Surrogate-model predictions

formula & space group & system & theory & remark & result \\
\hline
SiGe, ordered as zinc blende (the real alloy is random) & - & arsenic atom occupying a silicon site next to nickel substituting for silicon & ML-predicted HSE06 & shallow levels aren't counted & ε(0/-1) above the valence band maximum 0.66 eV \\
4H-SiC & P63mc & one Cl atom in place of a host C atom directly beside Li at an interstitial site & ML-estimated HSE06 & shallow levels aren't counted & (+1/0) level measured from the valence band maximum 2.42 eV \\
cubic BN & - & complex of the B vacancy and a F_i interstitial & ML-HSE06 & shallow levels aren't counted & +1/0 ionization level above the VBM 1.11 eV \\
HfSiO4 & I41/amd & nearest-neighbour configuration of the K-on-Hf substitution and C at an interstitial site & estimated HSE06 & shallow levels aren't counted & thermodynamic +1/-1 level above the valence band 3.07 eV \\
zinc-blende GaP & - & Sc_Ga-Fe_i pair & ML-estimated HSE06 & shallow levels aren't counted & +1/0 level, VBM-referenced 1.12 eV \\
β-Si3N4 & - & Y on Si's site next to a vacancy of Si & ML-predicted HSE06 & shallow levels aren't counted & transition level for -1/-2 relative to the VBM 2.01 eV \\
monoclinic Ga2O3 & - & nearest-neighbor pair of Hf at a Ga site and substitutional Fe on the Ga sublattice & surrogate HSE06 & shallow levels aren't counted & ε(+1/0) above the valence band maximum 3.24 eV \\
zinc-blende ZnSe & F-43m & As on Zn's site next to Li on Zn's site & ML-predicted HSE06 & shallow levels aren't counted & thermodynamic -1/-2 level above the valence band 2.13 eV \\
bixbyite In2O3 & - & Be on In's site next to Ga on In's site & ML-estimated HSE06 & shallow levels aren't counted & transition level above valence band (0/-1) 1.27 eV \\
2H-MoS2 & P63/mmc & complex of a C_S substitution and zinc at a molybdenum site & ML-HSE06 & shallow levels aren't counted & thermodynamic charge transition level (0/-1) from the valence band 0.61 eV \\
α-quartz SiO2 & - & Ca on Si's site next to Zr on Si's site & ML-predicted HSE06 & shallow levels aren't counted & +1/0 charge-state transition energy above the VBM 0.65 eV \\
Hf0.5Zr0.5O2 in hafnia's polar orthorhombic form, with Hf and Zr in alternate (001) planes & - & complex of Ag at a Zr site and a H interstitial & surrogate HSE06 & shallow levels aren't counted & ε(0/-1) referenced to the valence band edge 1.4 eV \\